Learned estimates of DFT results for real and hypothetical materials (not simulated directly).

ML-HSE06 gives tetragonal Ga2BaI6 (P42/m) an estimated energy gap including spin-orbit interaction of 3.2 eV.
ML-r²SCAN+rVV10 gives P-3m1 Nd2O2Se(0001) on P42/mnm MgSb2O6(101) an interface dipole potential of -1.3 eV.
ML-r2SCAN gives Ba2Co2Ag3 (C2/m) a 13 component of the elastic stiffness tensor in Voigt notation of 27 GPa.
ML-r²SCAN shifted to the HSE06 gap predicts that orthorhombic GaBiAg2Se4 (Pmn21) has a direct absorption onset at α = 10 μm⁻¹ of 2.2 eV.
ML-r2SCAN gives triclinic Ga6Ni17O26 (P1) an electron density-of-states effective mass of 0.5 m₀.
ML-r²SCAN+rVV10 and r²SCAN predicts that LaYH2Se2S2 (Pmn21) has a mean longitudinal optical phonon energy of 29 meV.
ML-r2SCAN predicts that monoclinic Au8Cu2Zn (C2/m) has a transverse sound velocity of 1.2 km/s.
ML-r2SCAN predicts that RaRuF6 (P-1) has a d ln M/d ln V of 0.0.
ML-r2SCAN gives monoclinic In3FeY3Si2 (C2/m) an interband contribution to ε2 at 2 eV of 21.
ML-r²SCAN+rVV10 and r²SCAN predicts that CPS3 (Ima2) has a polaron-renormalised hole mass of 2.4 m₀.
ML-r2SCAN gives monoclinic Fe3Y4 (P21/c) a volume of 24 Å³ per atom.
ML-r²SCAN+U and HSE06 gives monoclinic TiPO4 (Cm) a largest piezoelectric shear constant d of 7 pC/N.
ML-r²SCAN+rVV10 gives tetragonal Bi2InGa (I-42d) a transverse sound velocity of 1.7 km/s.
ML-r2SCAN gives hexagonal Bi2CuTi6 (P-62m) a 33 component of the elastic stiffness tensor in Voigt notation of 150 GPa.
ML-r2SCAN gives triclinic Bi4La2O9 (P-1) (at 300 K) a wave-like tunneling share of κL in percent of 45.
ML-r2SCAN predicts that Vac_Zn (q = 0) in tetragonal ZnRu3Nb2 (P4/mmm) (Zn-rich) has an unrelaxed defect formation energy of 2.2 eV.